# Values estimated by a neural network for known or invented materials (not first-principles results)

ScAgGe in F-43m, cubic, (100) slab
functional: ML-r²SCAN
workfunction: 3.8 eV

ScTiN in P-3m1, (01-12) surface
functional: ML-r2SCAN+rVV10
workfunction: 3.2 eV